Q: What does ML-DFT-r2SCAN give for melt-quenched amorphous Si0.73Al0.16Zr0.11O0.96N0.64 (remark: a learned potential made the glass)?
A: The static dielectric constant is 8.

Q: What does ML-DFT-r2SCAN give for Au2InScSnTh (I-4) (temperature: 300)?
A: The mean lattice thermal conductivity with one isotope of each element at 300 K by the Boltzmann equation in r2SCAN is 5 W/(m K).